Estimated by a model fitted to DFT

Pnma Pd3B(001) on P-421c Pd4S(110) by surrogate r²SCAN+rVV10 => work per unit area to separate the interface into two free surfaces 3.2 J/m2
rhombohedral LiPb (011̄2) on an orthorhombic BaMgF₄ (010) substrate by surrogate r²SCAN+rVV10 (remark: this method failed a lab check: work of separation) => work per unit area to separate the interface into two free surfaces 0.5 J/m2
hexagonal Tm (0001) on a hexagonal SrCuAs (101̄0) substrate by surrogate r²SCAN+rVV10 (remark: this method failed a lab check: work of separation) => work per unit area to separate the interface into two free surfaces 2.1 J/m2
P-3m1 CaCd2P2(0001) on Pna21 MgSiN2(010) by surrogate r²SCAN+rVV10 => work per unit area to separate the interface into two free surfaces 0.9 J/m2
cubic YIr₂ (110) on a cubic Cu₃Au (110) substrate by surrogate r²SCAN+rVV10 => work per unit area to separate the interface into two free surfaces 4.2 J/m2
Pnma PdSi(101) on F-43m TmNiSb(110) by surrogate r²SCAN+rVV10 (remark: this method failed a lab check: work of separation) => work per unit area to separate the interface into two free surfaces 2.2 J/m2
cubic LuS (100) on a cubic HoTl (111) substrate by surrogate r²SCAN+rVV10 => work per unit area to separate the interface into two free surfaces 1.4 J/m2
tetragonal CrO₂ (110) on a cubic SrMg (110) substrate by surrogate r²SCAN+rVV10 => work per unit area to separate the interface into two free surfaces 3 J/m2
trigonal NiTe₂ (0001) on an orthorhombic Nb₂B₃ (010) substrate by surrogate r²SCAN+rVV10 => work per unit area to separate the interface into two free surfaces 2.6 J/m2
Pnma ZrGe(001) on Pmn21 Ag3PSe4(010) by surrogate r²SCAN+rVV10 (remark: this method failed a lab check: work of separation) => work per unit area to separate the interface into two free surfaces 1.5 J/m2
hexagonal Hf₅Si₃ (101̄0) on a cubic Ca₃SnO (110) substrate by surrogate r²SCAN+rVV10 (remark: this method failed a lab check: work of separation) => work per unit area to separate the interface into two free surfaces 1.2 J/m2
monoclinic Ni₃Sn₄ (100) on a γ-Ni (100) substrate by surrogate r²SCAN+rVV10 => work per unit area to separate the interface into two free surfaces 3.4 J/m2